Estimated by a model fitted to DFT

{"formula": "C40 NbGe₂ (0001)/cubic SrTl (111) interface", "xc": "ML-estimated r²SCAN+rVV10", "work of separation per unit area [J/m^2]": 1.8}
{"formula": "Pbam Ru5Si3(100) on Fm-3m PrH2(111)", "xc": "ML-estimated r²SCAN+rVV10", "work of separation per unit area [J/m^2]": 3}
{"formula": "hexagonal BaAgP (101̄0)/orthorhombic BaGeO₃ (001) interface", "xc": "ML-estimated r²SCAN+rVV10", "work of separation per unit area [J/m^2]": 0.6}
{"formula": "P21/c Pd7Se2(001) on Pm-3m ThTe(100)", "xc": "ML-estimated r²SCAN+rVV10", "work of separation per unit area [J/m^2]": 5}
{"formula": "α-V₂C (010)/tetragonal BaAu₂O₄ (110) interface", "xc": "ML-estimated r²SCAN+rVV10", "remark": "this method failed a lab check: work of separation", "work of separation per unit area [J/m^2]": 4.3}
{"formula": "WB (110) (α-MoB type) covered by Sb (0001)", "xc": "ML-estimated r²SCAN+rVV10", "remark": "this method has passed no lab check, and failed one on pairs that react", "interface separation energy [J/m^2]": 1}
{"formula": "monoclinic Co₂Al₉ (101)/hexagonal Ti₂GaC (0001) interface", "xc": "ML-estimated r²SCAN+rVV10", "work of separation per unit area [J/m^2]": 4.2}
{"formula": "P-4m2 AlInP2(100) [zincblende (110)] on F-43m GaN(110)", "xc": "ML-estimated r²SCAN+rVV10", "work of separation per unit area [J/m^2]": 1.8}
{"formula": "cubic SrTl (111)/cubic Ge (100) interface", "xc": "ML-estimated r²SCAN+rVV10", "remark": "this method failed a lab check: work of separation", "work of separation per unit area [J/m^2]": 1.8}
{"formula": "cubic LuRh₂ (110)/orthorhombic antiperovskite Sr₃SiO (100) interface", "xc": "ML-estimated r²SCAN+rVV10", "remark": "this method failed a lab check: work of separation", "work of separation per unit area [J/m^2]": 2.3}
{"formula": "cubic Mo₃Ge (110)/C15 ScNi₂ (110) interface", "xc": "ML-estimated r²SCAN+rVV10", "work of separation per unit area [J/m^2]": 5.8}
{"formula": "cubic FeCo (110)/rock-salt InTe (110) interface", "xc": "ML-estimated r²SCAN+rVV10", "work of separation per unit area [J/m^2]": 2}
{"formula": "cubic TiC (100)/zircon-type HfSiO₄ (110) interface", "xc": "ML-estimated r²SCAN+rVV10", "remark": "this method failed a lab check: work of separation", "work of separation per unit area [J/m^2]": 0.9}
{"formula": "antiperovskite Ti₃InN (100)/cubic CdS (100) interface", "xc": "ML-estimated r²SCAN+rVV10", "remark": "this method failed a lab check: work of separation", "work of separation per unit area [J/m^2]": 2.6}
{"formula": "CsCl-type YbPd (110)/bcc Ta (110) interface", "xc": "ML-estimated r²SCAN+rVV10", "work of separation per unit area [J/m^2]": 3.4}
{"formula": "fcc Co (100)/cubic ZnGa₂O₄ (110) interface", "xc": "ML-estimated r²SCAN+rVV10", "remark": "this method failed a lab check: work of separation", "work of separation per unit area [J/m^2]": 1.4}
{"formula": "Fm-3m VH2(111) on P-3m1 Ba5Nb4O15(0001)", "xc": "ML-estimated r²SCAN+rVV10", "remark": "this method failed a lab check: work of separation", "work of separation per unit area [J/m^2]": 0.5}
{"formula": "hexagonal Nb₅N₆ (101̄0)/chalcopyrite CaGeN₂ (110) interface", "xc": "ML-estimated r²SCAN+rVV10", "remark": "this method failed a lab check: work of separation", "work of separation per unit area [J/m^2]": 3}
{"formula": "bcc Ta (111)/zinc-blende BeTe (111)A interface", "xc": "ML-estimated r²SCAN+rVV10", "remark": "this method failed a lab check: work of separation", "work of separation per unit area [J/m^2]": 3.1}
{"formula": "Fm-3m NaBr(100) on I-43m Ca4Al6O13(100)", "xc": "ML-estimated r²SCAN+rVV10", "work of separation per unit area [J/m^2]": 0.4}
{"formula": "cubic HfC (100)/A15 Cr₃Si (100) interface", "xc": "ML-estimated r²SCAN+rVV10", "work of separation per unit area [J/m^2]": 3.8}
{"formula": "D03 Fe₃Si (110)/cubic Lu₂Ti₂O₇ (110) interface", "xc": "ML-estimated r²SCAN+rVV10", "remark": "this method failed a lab check: work of separation", "work of separation per unit area [J/m^2]": 1.3}
{"formula": "fcc Pt (110)/orthorhombic CaZrO₃ (100) interface", "xc": "ML-estimated r²SCAN+rVV10", "remark": "this method failed a lab check: work of separation", "work of separation per unit area [J/m^2]": 2}
{"formula": "Pn-3m Ag2O(110) on P4/mmm K2PdCl4(001)", "xc": "ML-estimated r²SCAN+rVV10", "work of separation per unit area [J/m^2]": 0.8}